These calculated values have been blurred a little, so none is exact

When Al on Zr's site next to Cl on O's site in monoclinic ZrO2 in P21/c is calculated with approximate hybrid DFT (HSE06), the acceptor ionization energy (0/−) is 4.85 eV.
When the C_N-C_Si associate in β-Si3N4 in P63/m is calculated with approximate hybrid DFT (HSE06), the double donor level (2+/+) above E_v is 0.19 eV.
We ran approximate hybrid DFT (HSE06) on the N_O-H_i associate in cubic Y2O3 and found that its transition level (4+/3+) above E_v is 1.02 eV.
We ran approximate hybrid DFT (HSE06) on Ga vacancy in wurtzite GaN in P63mc and found that its double acceptor level (−/2−) above E_v is 2.09 eV.
We ran approximate hybrid DFT (HSE06) on the Be_Ga-H_i associate in monoclinic Ga2O3 and found that its donor level (+/0) above E_v is 0.48 eV.
We ran approximate hybrid DFT (HSE06) on C on Al's site next to Ca on Al's site in alpha-Al2O3 in R-3c (remark: C_Al–Ca_Al(-4) has rearranged away from the named sites; the host may rearrange around C_Al–Ca_Al(-4); C_Al–Ca_Al(-4) may not be converged) and found that its transition level (3−/4−) above E_v is 7.15 eV.
When the Li_Al-Si_Al associate in wurtzite AlN in P63mc is calculated with approximate hybrid DFT (HSE06), the donor level (+/0) above E_v is 0.56 eV.
We ran approximate hybrid DFT (HSE06) on the O_As-Se_As associate in zinc-blende GaAs (remark: the host may rearrange around O_As–Se_As(0)) and found that its transition level (2+/0) above E_v is 0.39 eV.
When the S_O-Li_i associate in low quartz (SiO2) is calculated with approximate hybrid DFT (HSE06) (remark: S_O–Li_i(+1) is lower with its parts further apart; the host may rearrange around S_O–Li_i(-1)), the transition level (+/−) above E_v is 6 eV.
We ran approximate hybrid DFT (HSE06) on the Ga_Hf-Ti_Hf associate in HfZrO4 in Pc (chemically ordered alloy) (remark: the host may rearrange around Ga_Hf–Ti_Hf(+1)) and found that its donor level (+/0) above E_v is 0.36 eV.
We ran approximate hybrid DFT (HSE06) on the Al_Si-Va_C associate in 4H-SiC and found that its donor level (+/0) above E_v is 1.73 eV.